| compound | space group | case | theory | result |
|---|---|---|---|---|
| GeRhCu4 | P4/mmm | - | ML-r2SCAN | Im ε_inter at ħω = 5 eV 7.3 |
| potassium barium protactinium oxide (K2BaPa2O7) | I4/mmm | - | ML-r²SCAN shifted to the HSE06 gap + SOC | refractive index n (λ → ∞) 1.8 |
| BaBiBO4 | P2_1/m | at 300 K | ML-r2SCAN | percentage of κ_lat carried by phonon coherences 12 |
| SbBiSe3 | Pnma | - | ML-r²SCAN+rVV10 | formation energy per atom including spin-orbit coupling -0.3 eV atom⁻¹ |
| yttrium magnesium scandium oxide (YMgScO4) | I4mm | - | ML-r2SCAN | vibrational Helmholtz energy A_vib at 100 K 64 meV per atom |
| Nb4Ni9Ir2Pt3 intermetallic | Cm | - | ML-r2SCAN | Im ε_inter at ħω = 0.75 eV 59 |
| Cs2Al8Ge3Te3Se4 | P1 | - | ML-r²SCAN + SOC | spin splitting of the conduction band 0 meV |
| cesium bismuth cadmium chloride (CsBiCdCl6) | P312 | - | ML-r²SCAN+rVV10 | DOS effective mass m_d* of the conduction band 2.0 m0 |
| strontium yttrium silver selenide (Sr2YAgSe4) | P2/m | - | ML-r²SCAN+rVV10 | energy offset between the first and second valence bands 0.28 eV |
| palladium phosphide (PdP3) | Pm-3m | - | ML-r2SCAN | calculated density 4.9 g/cm^3 |
| KAlP4O12 | C2/m | - | ML-r2SCAN | elastic stiffness C13 17 GPa |
| Pd5P2 | Pnma | - | ML-r2SCAN | unscreened Drude plasma energy 2.9 eV |